Estimates for ideal, clean interfaces

With ML-estimated r2SCAN+rVV10, we obtain for F-43m VFeSb(110) on F-43m TiCoSb(100) a work of separation of 2.71 J/m². Calculations on a film of tetragonal LaCuOS (102) on orthorhombic Ge2ON2 (110) with ML-estimated r2SCAN+rVV10 yield a work of separation of 1.41 J/m². Calculations on a film of hexagonal LaZn5 (10-10) on hexagonal Li3P (0001) with ML-estimated r2SCAN+rVV10 (remark: this method failed a lab check: work of separation) yield a work of separation of 1.2 J/m². Calculations on a film of cubic YIr2 (111) on B2 TbMg (100) with ML-estimated r2SCAN+rVV10 yield a work of separation of 3.38 J/m². Calculations on a film of bcc W (110) on hexagonal Ta2GaC (0001) with ML-estimated r2SCAN+rVV10 yield a work of separation of 5.86 J/m². Calculations on a film of cubic HoTl (110) on cubic LuPd (110) with ML-estimated r2SCAN+rVV10 yield a work of separation of 2.11 J/m². With ML-estimated r2SCAN+rVV10, we obtain for a film of CrB-type NiB (111) on orthorhombic CsO (010) (remark: this method failed a lab check: work of separation) a work of separation of 0.69 J/m². With ML-estimated r2SCAN+rVV10, we obtain for Fm-3m InTe(100) on Fm-3m YH2(110) a work of separation of 1.46 J/m². Calculations on a film of antiperovskite Ti3AlN (100) on cubic SrO (100) with ML-estimated r2SCAN+rVV10 (remark: this method failed a lab check: work of separation) yield a work of separation of 1.05 J/m². With ML-estimated r2SCAN+rVV10, we obtain for a film of cubic TbHg (110) on cubic Cu3Au (111) a work of separation of 2.53 J/m². Calculations on a film of cubic Ca (110) on rhombohedral RbLuSe2 (0001) with ML-estimated r2SCAN+rVV10 (remark: this method failed a lab check: work of separation) yield a work of separation of 0.32 J/m². Calculations on Pt(111) on GeO2(100) (rutile structure) with ML-estimated r2SCAN+rVV10 (remark: this method failed a lab check: a work of adhesion's change between two substrates) yield a work of separation of 0.51 J/m². With ML-estimated r2SCAN+rVV10, we obtain for a film of hexagonal Ni3N (0001) on orthorhombic Nb2B3 (111) a work of separation of 4.51 J/m². Calculations on a film of trigonal SrZn2As2 (10-11) on cubic CsPbBr3 (100) with ML-estimated r2SCAN+rVV10 yield a work of separation of 0.57 J/m². With ML-estimated r2SCAN+rVV10, we obtain for a film of tetragonal TiSb2 (101) on tetragonal Ca4As2O (001) (remark: this method failed a lab check: work of separation) a work of separation of 0.89 J/m². Calculations on a film of hexagonal WC (10-11) on fcc Al (110) with ML-estimated r2SCAN+rVV10 yield a work of separation of 3.52 J/m². Calculations on a film of tetragonal TaP (101) on zircon-type ZrSiO4 (100) with ML-estimated r2SCAN+rVV10 (remark: this method failed a lab check: work of separation) yield a work of separation of 1.5 J/m². Calculations on Im-3m Nb(110) on Fm-3m ThGe(100) with ML-estimated r2SCAN+rVV10 yield a work of separation of 2.99 J/m². With ML-estimated r2SCAN+rVV10, we obtain for P21/c SrBiO3(10-1) on P63/mmc MoS2(0001) a work of separation of 0.38 J/m². With ML-estimated r2SCAN+rVV10, we obtain for a film of monoclinic CoGe (110) on bcc W (100) a work of separation of 5.08 J/m². Calculations on a film of cubic LaCd (110) on orthorhombic SrSnO3 (010) with ML-estimated r2SCAN+rVV10 (remark: this method failed a lab check: work of separation) yield a work of separation of 2.94 J/m². With ML-estimated r2SCAN+rVV10, we obtain for a film of hexagonal Cr2AlC (0001) on tetragonal Nb5Te4 (110) a work of separation of 2.6 J/m². With ML-estimated r2SCAN+rVV10, we obtain for a film of α-Ga (111) on orthorhombic HfSi (001) a work of separation of 2.13 J/m². Calculations on I4/mcm CoSn2(110) on Pmmn Cu3Sn(001) with ML-estimated r2SCAN+rVV10 yield a work of separation of 1.89 J/m². Calculations on a film of tetragonal ZrSiS (001) on MAX-phase Ti2AlN (0001) with ML-estimated r2SCAN+rVV10 yield a work of separation of 3.14 J/m². With ML-estimated r2SCAN+rVV10, we obtain for a film of hexagonal NiAs (10-10) on rock-salt HgPo (110) a work of separation of 1.11 J/m². With ML-estimated r2SCAN+rVV10, we obtain for a film of β-Ba2TiO4 (001) on cubic ScPdSb (110) a work of separation of 1.09 J/m². With ML-estimated r2SCAN+rVV10, we obtain for a film of rhombohedral LaSb5O12 (10-14) on tetragonal Ba3SiO5 (112) a work of separation of 0.92 J/m². With ML-estimated r2SCAN+rVV10, we obtain for a film of orthorhombic MoP2 (111) on hexagonal MgTe (10-10) (remark: this method failed a lab check: work of separation) a work of separation of 0.78 J/m². Calculations on a film of cubic CoSi (110) on NaCl-type ThGe (100) with ML-estimated r2SCAN+rVV10 yield a work of separation of 2.29 J/m². With ML-estimated r2SCAN+rVV10, we obtain for P42/nmc HfO2(101) on P-3m1 Pr2O2Se(0001) a work of separation of 1.61 J/m². With ML-estimated r2SCAN+rVV10, we obtain for a film of tetragonal NbP (101) on orthorhombic AuSn4 (001) a work of separation of 1.86 J/m².